Predictions of a model fitted to DFT for real and hypothetical materials (not calculations).

Crystal & Space group & Theory & Result \\
\hline
Y$_{2}$GeTaN$_{5}$ & Cmc2$_{1}$, #36 & ML-r2SCAN, quasi-harmonic to first order & average linear CTE at 300 K (r2SCAN) 7.8 ppm/°C \\
TaV$_{2}$C$_{2}$ & R$\bar{3}$m, #166 & ML-r2SCAN, quasi-harmonic to first order & average linear CTE at 300 K (r2SCAN) 5.2 ppm/°C \\
ZnBa$_{3}$ & Imm2, #44 & ML-r2SCAN meta-GGA & average linear thermal expansion coefficient at 300 K 20.5 ppm/°C \\
Pt$_{3}$O$_{3}$N$_{2}$ & Cmcm, #63 & ML-r2SCAN, quasi-harmonic to first order & average linear CTE at 300 K (r2SCAN) 3.8 ppm/°C \\
In7TaN8 & Pmma & ML-r2SCAN meta-GGA & average linear thermal expansion coefficient at 300 K 4.7 ppm/°C \\
YSc$_{26}$C$_{27}$ & P$\bar{3}$m1, #164 & ML-r2SCAN, quasi-harmonic to first order & average linear CTE at 300 K (r2SCAN) 7.2 ppm/°C \\
YCu$_{2}$GeSi & I4mm, #107 & ML-r2SCAN, quasi-harmonic to first order & average linear CTE at 300 K (r2SCAN) 12.8 ppm/°C \\
MgNiP2O7 & P-1 & ML-r2SCAN+U & average linear thermal expansion coefficient at 300 K 8.8 ppm/°C \\
CaYBiTe$_{4}$ & P2/m, #10 & ML-r2SCAN, quasi-harmonic to first order & average linear CTE at 300 K (r2SCAN) 13.2 ppm/°C \\
Na5Nd4C4O16F & I-4 & ML-r2SCAN, quasi-harmonic to first order & average linear CTE at 300 K (r2SCAN) 16.7 ppm/°C \\
Cr$_{6}$Fe$_{16}$Ag$_{7}$Si & P$\bar{3}$m1, #164 & ML-r2SCAN, quasi-harmonic to first order & average linear CTE at 300 K (r2SCAN) 14.0 ppm/°C \\
TaBiO4 & Pmmn & ML-r2SCAN, quasi-harmonic to first order & average linear CTE at 300 K (r2SCAN) 5.5 ppm/°C \\
sodium vanadium trioxide & R$\bar{3}$, #148 & ML-r2SCAN, quasi-harmonic to first order & average linear CTE at 300 K (r2SCAN) 17.8 ppm/°C \\
TiCu$_{2}$ & Fddd, #70 & ML-r2SCAN meta-GGA & average linear thermal expansion coefficient at 300 K 12.0 ppm/°C \\
Fe$_{13}$Rh$_{2}$ & I$\bar{4}$3m, #217 & ML-r2SCAN meta-GGA & average linear thermal expansion coefficient at 300 K 11.2 ppm/°C \\
Ru2CoIn & Pca21 & ML-r2SCAN meta-GGA & average linear thermal expansion coefficient at 300 K 10.8 ppm/°C \\
BaMg2O3 & P-3m1 & ML-r2SCAN, quasi-harmonic to first order & average linear CTE at 300 K (r2SCAN) 15.3 ppm/°C \\
Ba3B2 & P4/mbm & ML-r2SCAN meta-GGA & average linear thermal expansion coefficient at 300 K 18.2 ppm/°C \\
Hf$_{2}$ZnCdB$_{4}$O$_{12}$ & R3, #146 & ML-r2SCAN, quasi-harmonic to first order & average linear CTE at 300 K (r2SCAN) 4.6 ppm/°C \\
La$_{2}$Ga$_{6}$Hg$_{2}$SO$_{10}$ & C2/c, #15 & ML-r2SCAN, quasi-harmonic to first order & average linear CTE at 300 K (r2SCAN) 5.6 ppm/°C \\
NaBa$_{4}$B$_{3}$N$_{6}$ & Im$\bar{3}$m, #229 & ML-r2SCAN meta-GGA & average linear thermal expansion coefficient at 300 K 15.3 ppm/°C \\
HfTiGeO$_{6}$ & P6$_{3}$/mmc, #194 & ML-r2SCAN, quasi-harmonic to first order & average linear CTE at 300 K (r2SCAN) 5.4 ppm/°C \\
In$_{8}$NiRh$_{3}$ & R3m, #160 & ML-r2SCAN meta-GGA & average linear thermal expansion coefficient at 300 K 12.9 ppm/°C \\
SrCoN$_{2}$ & Pnma, #62 & ML-r2SCAN, quasi-harmonic to first order & average linear CTE at 300 K (r2SCAN) 11.1 ppm/°C \\